compound	theory	ideal work of separation (unrelaxed) [J m-2]
monolayer WSSe (S side down) on Sn(101)	ML-r²SCAN+rVV10	0.36
ML hafnium diselenide contacted by nickel ditelluride	ML-r²SCAN+rVV10	0.28
ML indium monoselenide contacted by silver (100)	ML-r²SCAN+rVV10	0.60
monolayer phosphorene on Pd(100)	ML-r²SCAN+rVV10	3.11
ML palladium disulfide contacted by magnesium (10-10)	ML-r²SCAN+rVV10	1.87
monolayer TiS3 on Pd(100)	ML-r²SCAN+rVV10	1.92
ML molybdenum disulfide contacted by zirconium silicon selenide	ML-r²SCAN+rVV10	0.29
ML bismuth oxychloride contacted by bismuth (01-12)	ML-r²SCAN+rVV10	0.24
ML molybdenum ditelluride contacted by niobium (110)	ML-r²SCAN+rVV10	1.54
ML tin disulfide contacted by PtTe	ML-r²SCAN+rVV10	0.26
ML α-In2Se3 (octahedral indium down) contacted by lead (110)	ML-r²SCAN+rVV10	0.55
ML gallium telluride contacted by titanium disulfide	ML-r²SCAN+rVV10	0.24